Task: estimate the ML-HSE06 with spin–orbit coupling result for the Zn0.625Cd0.375S0.5Se0.5/Si1−xSnx (x = 0.03125) heterojunction on GaAs(001) (remark: this method failed a lab check).
Answer: CBO (second layer − the first layer) -0.24 eV

Task: estimate the ML-r2SCAN meta-GGA result for monoclinic Cr5Ir3MoSi2 (P2, No. 3).
Answer: E_f -0.29 eV/atom

Q: What does ML-DFT (PBEsol) give for cubic Ga12MgN27Nb6Sc8 (Fm-3m, No. 225)?
A: The E_f is -1.02 eV/atom.

Q: What does ML-HSE06 hybrid DFT give for cubic CeMnO2Rh4S8Zn (F-43m, No. 216)?
A: The high-frequency dielectric constant ε∞ is 10.3.

Q: What does ML-r2SCAN meta-GGA give for tetragonal In3Nb13(102) surface (P4/ncc, No. 130)?
A: The work function is 3.98 eV.

Task: estimate the ML-HSE06 hybrid DFT result for triclinic HScSe (P1, No. 1).
Answer: high-frequency dielectric constant ε∞ 9.3

Task: estimate the ML-r2SCAN meta-GGA result for rhombohedral Cu3P8Zr6(10-11) surface (R-3m, No. 166).
Answer: work function 4.29 eV

Q: What does ML-r2SCAN meta-GGA give for hexagonal AuMgSb(0001) surface (P63mc, No. 186)?
A: The work function is 3.51 eV.

Q: What does an ML model of the study of a defect (r2SCAN, against HSE06's band edges) give for interstitial H in La2CuSbSe4S (Pnma) (remark: further charges may be stable)?
A: The energy of formation of the defect with the Fermi energy at the gap centre, in the growth limit that favours it is 1.45 eV.

Q: What does ML-RPBE give for tetragonal Ni5Pd4(301) surface (I4/mmm, No. 139)?
A: The DFT (RPBE) adsorption energy for N* is 0.07 eV.

Q: What does an ML model of the study of a defect (r2SCAN+rVV10, against HSE06's band edges, with one trapped carrier's self-interaction removed) give for F on O's site in TeFeAsO3I (P-1) (remark: further charges may be stable)?
A: The energy of formation of the defect with the Fermi energy at the gap centre, in the growth limit that favours it is 1.00 eV.

Q: What does ML-HSE06 with spin–orbit coupling give for the AlAs1−xSbx (x = 0.5)/InxAl1−xAs (x = 0.4375) heterojunction on Ge(110) (remark: this method failed a lab check)?
A: The CBO (second layer − the first layer) is 0.16 eV.

Q: What does ML-r2SCAN+U give for orthorhombic FeGe4O10Ra(001) surface (P21212, No. 18)?
A: The γ_surf is 0.61 J m⁻².

Q: What does ML-r2SCAN meta-GGA give for ScC4Ga4Co4 (I4/mmm)?
A: The predicted band gap Eg is 0.00 eV.

Q: What does ML-RPBE give for trigonal Au11Bi6MgSi12Te6(10-11) surface (P-3, No. 147)?
A: The DFT (RPBE) adsorption energy for N* is 0.15 eV.

Task: estimate the ML-r2SCAN meta-GGA result for Tl3Ba on amorphous Al2O3 (remark: a learned potential made the glass; this method failed a lab check).
Answer: Φm,eff 3.36 eV

Q: What does ML-r2SCAN+rVV10 give for tetragonal BrCsRb8(101) surface (I4/mmm, No. 139)?
A: The γ_surf is 0.13 J m⁻².

Task: estimate the ML-r2SCAN+rVV10 result for Tl2CuVSe4 (C2).
Answer: predicted band gap Eg 0.83 eV

Task: estimate the ML-r2SCAN meta-GGA result for neutral V_{Au} in triclinic Au3Ir2 (P-1, No. 2) (under gold-rich conditions).
Answer: formation energy 0.42 eV

Task: estimate the ML-r2SCAN+U on a learned potential's paths result for V_{O} migration in tetragonal Ca2O4Ti (I41/acd, No. 142) (ion charge: -2, path: the easiest).
Answer: activation barrier for hopping 0.53 eV

Task: estimate the ML-r2SCAN meta-GGA result for monoclinic GdO4RaY(100) surface (P21/c, No. 14).
Answer: IP 3.54 eV

Task: estimate the ML-r2SCAN meta-GGA result for tetragonal BNiO6Te (P42nm, No. 102).
Answer: predicted band gap Eg 0.19 eV

Task: estimate the ML-r2SCAN meta-GGA result for a-W0.51Fe0.11B0.38 (remark: a learned potential made the glass).
Answer: energy of formation 0.05 eV/atom

Task: estimate the ML-r2SCAN+rVV10 with HSE06 band edges result for F_{S} in orthorhombic Au2BaS4Sn (C2221, No. 20) (optimal growth conditions for forming the defect) (remark: further charges may be stable).
Answer: formation energy (EF = Eg/2) 1.86 eV